Estimates for ideal, clean interfaces

At the ML-estimated r²SCAN+rVV10 level, P63/m Nb3S4(10-10) on Fm-3m Rh(111) shows an ideal work of separation of 2.47 J/m2.
At the ML-estimated r²SCAN+rVV10 level, P-3m1 La2O3(01-11) covered by Fm-3m Pt(100) (remark: this method failed a lab check: work of separation) shows an ideal work of separation of 1.51 J/m2.